Task: estimate the ML-r²SCAN result for YSc3Te2Se4 [Pmm2].
Answer: isotopically pure average lattice thermal conductivity at 300 K (r2SCAN, BTE) 3.4 W/(m K)

Task: estimate the ML-r²SCAN result for Rh12GeO20 [I23] (remark: without LO-TO splitting).
Answer: highest Γ-point phonon frequency 687 cm-1

Q: What does ML-r2SCAN+rVV10 with HSE06 band edges give for tetragonal HgCdTe2 (100) [zincblende (110)] on a monoclinic LuTaO4 (010) substrate?
A: The ΔEv (HgCdTe2 relative to LuTaO4) is 3.47 eV.

Q: What does ML-r²SCAN give for an amorphous SiO2/HfO2 stack with an oxide layer whose cations are 75% zirconium and 25% germanium (remark: a learned potential made the glass; this method failed a lab check; the HfO2 is largely crystalline)?
A: The threshold voltage shift ΔVth is -0.095 V.

Task: estimate the ML-r2SCAN+rVV10 result for an aragonite-type LaBO3 (101)/cubic VN (100) stack (remark: this method failed a lab check).
Answer: W_sep 1.00 J m⁻²

Task: estimate the ML-r2SCAN+rVV10 result for Ag (111) in contact with TaSi2 (10−11) (C40 type) (remark: this method failed a lab check).
Answer: W_sep 2.25 J m⁻²

Q: What does ML-r²SCAN give for a (21-32)-oriented surface of Si3Cr2 [P-3m1]?
A: The vacuum work function is 4.49 eV.

Task: estimate the ML-r²SCAN result for Ba2InF8 [C2/m].
Answer: bulk elastic modulus 51.4 GPa